Estimates from a network trained on simulations for materials that may not exist (not first-principles results):

the Mo(111)/1L α-In$_{2}$Se$_{3}$ (octahedral In down) junction was studied in ML-r2SCAN+rVV10 with HSE06 band edges (remark: this method failed a lab check), where its n-SBH equals -0.11 eV.
LiPd$_{5}$B$_{12}$O$_{24}$ [I$\bar{4}$, No. 82] was studied in ML-DFT-r2SCAN, where its shear modulus μ equals 98 GPa.
LiAlTl6Cu2Te7 [Amm2] was studied in ML-DFT-HSE06, where its estimated band gap equals 0.84 eV.
ZnSiB$_{2}$As$_{4}$ [I$\bar{4}$, No. 82] (temperature: 300) was studied in ML-DFT-r2SCAN, where its r2SCAN-BTE orientationally averaged lattice thermal conductivity at 300 K in the isotopically pure limit equals 48 W/m-K.
BaNiAgP [P4/nmm] was studied in ML-DFT-r2SCAN, where its plasma frequency equals 4.19 eV.
Rb$_{2}$CaCdF$_{6}$ [P4$_{2}$/mnm, No. 136] (300 K) was studied in ML-r2SCAN+rVV10, where its k$_{L}$ (no isotope scattering) equals 1.19 W/m-K.
Ho on 3C-SiC(110) was studied in ML-r2SCAN with HSE06 band edges (remark: this method failed a lab check; 4f levels left out), where its n-SBH equals 0.68 eV.
SiO$_{2}$/HfO$_{2}$ (amorphous, oxide dipole layer with Tm/Pa = 75/25) was studied in ML-DFT-r2SCAN (remark: a learned potential made the glass; this method failed a lab check; the HfO2 is largely crystalline), where its gate threshold voltage shift equals -0.142 V.